These calculated values have been blurred a little, so none is exact

With approximate HSE, we obtain for B on Ga's site next to a vacancy of Ga in zinc-blende GaAs [F-43m] (remark: B_Ga–v_Ga can rearrange into a lower defect) a (0/-) thermodynamic transition level above the valence band edge of 0.1 eV.
Calculations on a Sc–Nb defect pair (Sc(Hf)–Nb(Hf)) in m-HfO2 with approximate HSE (remark: the host may rearrange around Sc_Hf(+1)) yield a binding energy of the complex for Fermi level at the host's own trapped hole's level (energy released on pairing) of 0.16 eV.
Calculations on Hf on Ge's site next to a vacancy of Ge in α-quartz GeO2 [P3121] with approximate HSE (remark: v_Ge can rearrange into a lower defect) yield a binding energy of the complex for (Hf(Ge)-Vac(Ge))^× from Hf(Ge)^× + Vac(Ge)^× (energy released on pairing) of 2.4 eV.
With approximate HSE, we obtain for Ga on Si's site next to Ga on Si's site in alpha-quartz SiO2 [P3221] a (0/-) thermodynamic transition level above the valence band edge of 1.99 eV.
Calculations on an Y–La defect pair (Y(Al)–La(Al)) in alpha-Al2O3 with approximate HSE yield a binding energy of the complex for (La(Al)-Y(Al))^• from La(Al)^• + Y(Al)^× (energy released on pairing) of 0.19 eV.
Calculations on Nb on Zr's site next to a vacancy of O in monoclinic ZrO2 [P21/c] with approximate HSE yield a binding energy of the complex for Fermi energy at the conduction band edge (energy released on pairing) of 0.19 eV.
With approximate r²SCAN, we obtain for Zr migration by the vacancy mechanism in GaN [P63mc] (wurtzite, on Ga's site, paired with a vacancy of Ga, charge -2) an E_mig for 3D diffusion of 3.17 eV.
With approximate r²SCAN, we obtain for Br migration by the interstitial mechanism in ZnO [P63mc] (wurtzite, charge -1) an E_mig for 3D diffusion of 1.36 eV.
Calculations on a complex of a vanadium-for-Si substitution and a B-for-C substitution in 4H-SiC with approximate HSE yield a binding energy of the complex for (B(C)-vanadium(Si))^× from B(C)′ + vanadium(Si)^• (energy released on pairing) of 0.98 eV.
Calculations on F on O's site next to Hf on In's site in bixbyite In2O3 [Ia-3] with approximate HSE yield a binding energy of the complex for neutral pair from neutral constituents (energy released on pairing) of -0.27 eV.
Calculations on Al(i) diffusion in zinc-blende GaSb (+1 charge state) with approximate r²SCAN yield an E_mig for 3D diffusion of 2.15 eV.
With approximate HSE, we obtain for a vacancy–N defect pair (Vac(O)–N(O)) in bixbyite Sc2O3 a (0/-) thermodynamic transition level below the conduction band edge of 0.97 eV.
With approximate HSE, we obtain for As on Si's site next to interstitial F in diamond cubic Si [Fd-3m] a binding energy of the complex for (As(Si)-F(i))^•• from As(Si)^• + F(i)^• (energy released on pairing) of -0.4 eV.
Calculations on an O–O defect pair (O(Se)–O(Se)) in 2H-WSe2 with approximate HSE yield a binding energy of the complex for neutral pair from neutral constituents (energy released on pairing) of 0.64 eV.
Calculations on an O–Mg defect pair (O(N)–Mg(Al)) in wurtzite AlN with approximate HSE yield a binding energy of the complex for Fermi energy at the valence band edge (energy released on pairing) of 0.35 eV.
Calculations on a W–Al defect pair (W(Hf)–Al(Zr)) in ordered Hf0.5Zr0.5O2 [Pc, monoclinic] (chemically ordered alloy) with approximate HSE yield a binding energy of the complex for (Al(Zr)-W(Hf))^•• from Al(Zr)^× + W(Hf)^•• (energy released on pairing) of 0.62 eV.